Surrogate-model predictions

Within estimated r2SCAN+rVV10, Pmmn Cu3Ge(001) on Pnna GeAsSe(001) (remark: this method failed a lab check: work of separation) is found to have a W_sep of 0.63 J/m^2. Within estimated r2SCAN+rVV10, AgScSe2 (10-10) (P-3m1)/ZnO (10-10) (P6_3mc) is found to have a W_sep of 0.85 J/m^2. ScB12 (111) (Fm-3m)/MgAu (111) (Pm-3m) was studied in estimated r2SCAN+rVV10, where its W_sep equals 2.76 J/m^2. Within estimated r2SCAN+rVV10, Fm-3m BaS(100) on P63mc BeO(11-20) is found to have a W_sep of 0.59 J/m^2. Within estimated r2SCAN+rVV10, Pm-3n V3Sn(111) on 4H SiC(10-10) (remark: this method failed a lab check: work of separation) is found to have a W_sep of 3.75 J/m^2. Within estimated r2SCAN+rVV10, Y3Ge4 (001) (Cmcm)/AlGaN2 (110) (Pmc2_1) [wurtzite (10-10)] (remark: this method failed a lab check: work of separation) is found to have a W_sep of 2.53 J/m^2. Pnma Sr2Si(100) on P63mc GaN(10-10) was studied in estimated r2SCAN+rVV10, where its W_sep equals 1.59 J/m^2. Within estimated r2SCAN+rVV10, Pmn21 WTe2(001) on P63/mmc CaIn2P2(0001) (remark: this method failed a lab check: work of separation) is found to have a W_sep of 0.81 J/m^2.